Machine-learning estimates, not calculations

Na (110) coating on HfO2 (−111) (baddeleyite type) | ML-estimated r2SCAN+rVV10 (remark: this method failed a lab check: a work of adhesion's change between two substrates) | work of separation: 0.62 J/m2
Ni (001) coating on rock salt-structured LiCl (001) | ML-estimated r2SCAN+rVV10 (remark: this method failed a lab check: a work of adhesion's change between two substrates) | work of separation: 0.61 J/m2
I41/amd Sn(100) on R-3c Zr3O(11-23) | ML-estimated r2SCAN+rVV10 | work of separation: 2.76 J/m2
TiN (100) [Fm-3m]/TiIr3 (100) [Pm-3m] | ML-estimated r2SCAN+rVV10 | work of separation: 2.93 J/m2
Ta3B2 (110) [P4/mbm]/CaBr2 (010) [Pnnm] | ML-estimated r2SCAN+rVV10 (remark: this method failed a lab check: work of separation) | work of separation: 0.94 J/m2
P63/mmc Ho(0001) on I4/mcm Ta2Ni(110) | ML-estimated r2SCAN+rVV10 | work of separation: 4 J/m2
SmSF (001) [P4/nmm]/CaZnF4 (001) [I41/a] | ML-estimated r2SCAN+rVV10 | work of separation: 1.15 J/m2
RbI (100) [Fm-3m]/CsAu (100) [Pm-3m] | ML-estimated r2SCAN+rVV10 | work of separation: 0.24 J/m2
Pd (100) [Fm-3m]/YNiBi (110) [F-43m] | ML-estimated r2SCAN+rVV10 (remark: this method failed a lab check: work of separation) | work of separation: 3.21 J/m2
InGaSb2 (001) [P-4m2] [zincblende (100)]/LiBr (100) [Fm-3m] | ML-estimated r2SCAN+rVV10 | work of separation: 0.3 J/m2
Fm-3m Ir(110) on I-43d Y2C3(110) | ML-estimated r2SCAN+rVV10 | work of separation: 4.22 J/m2
MgAu (110) [Pm-3m]/Rh (111) [Fm-3m] | ML-estimated r2SCAN+rVV10 | work of separation: 3.13 J/m2
Pt (001) coating on rhombohedral trifluoride-structured AlF3 (11−20) | ML-estimated r2SCAN+rVV10 (remark: this method failed a lab check: a work of adhesion's change between two substrates) | work of separation: 0.28 J/m2
MnIr (112) [P4/mmm]/CaCN2 (01-12) [R-3m] | ML-estimated r2SCAN+rVV10 (remark: this method failed a lab check: work of separation) | work of separation: 1.44 J/m2
PrMg2 (100) [Fd-3m]/NdMg2 (100) [Fd-3m] | ML-estimated r2SCAN+rVV10 | work of separation: 2.26 J/m2
Co2Si (101) [Pnma]/MgPd (110) [Pm-3m] | ML-estimated r2SCAN+rVV10 | work of separation: 2.99 J/m2
Tl (10-11) [P63/mmc]/Mo (110) [Im-3m] | ML-estimated r2SCAN+rVV10 | work of separation: 2.28 J/m2
ZrSiS (001) [P4/nmm]/YCu5 (10-10) [P6/mmm] | ML-estimated r2SCAN+rVV10 | work of separation: 1.76 J/m2
I41md NbAs(103) on Fm-3m BaSe(100) | ML-estimated r2SCAN+rVV10 (remark: this method failed a lab check: work of separation) | work of separation: 0.57 J/m2
LuRh2 (100) [Fd-3m]/Na2PtO2 (011) [Immm] | ML-estimated r2SCAN+rVV10 (remark: this method failed a lab check: work of separation) | work of separation: 1.6 J/m2
Zr (0001) [P63/mmc]/NaN3 (01-12) [R-3m] | ML-estimated r2SCAN+rVV10 (remark: this method failed a lab check: work of separation) | work of separation: 0.97 J/m2
HfGeO4 (001) [I41/a]/Ga2O3 (10-11) [R-3c] | ML-estimated r2SCAN+rVV10 | work of separation: 1.93 J/m2
Pm-3m NdZn(110) on Pnna GeAsSe(001) | ML-estimated r2SCAN+rVV10 (remark: this method failed a lab check: work of separation) | work of separation: 1.5 J/m2
Pnma Nb2C(100) on P4/mbm YB4(110) | ML-estimated r2SCAN+rVV10 | work of separation: 3.69 J/m2